Approximate values from a learned model (not calculations):

Crystal & Space group & Case & Theory & Remark & Result \\
\hline
single-layer ZrS3/V (110) interface & - & - & ML-r2SCAN+rVV10 with HSE06 band edges & this method failed a lab check & n-type SBH 0.01 eV \\
Rb2Se2 & P-62m, hexagonal & substitutional Cl impurity at the Se site & ML-DD-RSH-CAM & further charges may be stable & charge-state transition level (0/+) referenced to the VBM 1.27 eV \\
Na2ZnSnS4 & P-1, triclinic & - & ML-r²SCAN & - & ion-clamped dielectric constant 4.41 \\
CaO & Fm-3m, cubic & substitutional Cl impurity at the O site & ML-r2SCAN with HSE06 band edges & further charges may be stable & charge-state transition level (0/+) referenced to the VBM 5.33 eV \\
Fm-3m Rh(100) on R-3 MgPdF6(0001) & - & - & ML-r2SCAN+rVV10 with HSE06 band edges & this method failed a lab check & n-type SBH 0.82 eV \\
K4NaPu3O12 & C2/m, monoclinic & at 300 K & ML-r2SCAN+U & - & isotope-pure lattice thermal conductivity (LTC) 2.07 W m⁻¹ K⁻¹ \\
2L-TiOCl & - & - & ML-r2SCAN+rVV10 & this method failed a lab check & energy per unit area required to separate the layers 0.223 J m-2 \\
amorphous Al50Ge37Na8Ti5 oxide & - & - & ML-r²SCAN & a learned potential made the glass & static relative permittivity εr 8.5 \\